# Predictions of a model fitted to DFT for possibly hypothetical materials

At the ML-DFT-r2SCAN level, platinum iridium oxide (Pt₃Ir₄O₁₄) (space group C2/m, #12) shows a shear elastic modulus of 95 GPa.
According to ML-r²SCAN+rVV10, Au3La2Te4 (space group C2/c) has a formation energy from the elements of -0.98 eV atom⁻¹.